Surrogate-model predictions

ML-predicted HSE06 run on monoclinic HfO2, K_Hf-H_i complex (remark: shallow levels aren't counted) finished: 0/-2 level relative to the VBM = 1.58 eV